Surrogate-model predictions

## bulk 2H-WS2, Mg on W's site next to Nb on W's site
surrogate HSE06 results
complex binding energy for total charge -2: -0.33 eV

## α-Al2O3, nearest-neighbour configuration of the Se_O substitutional defect and Si substituting for Al
ML-HSE06 results
remark: shallow levels aren't counted
position of the -1/-2 level above the VBM: 7.68 eV

## polar orthorhombic HfO2, nearest-neighbor pair of an oxygen atom at an interstitial site and an iron interstitial
ML-estimated HSE06 results
remark: shallow levels aren't counted
distance of the +1/0 level below the conduction band: 3.89 eV

## baddeleyite (ZrO2), S_O substitution beside a Mo_Zr substitution
estimated HSE06 results
remark: shallow levels aren't counted
position of the +1/0 level above the VBM: 3.16 eV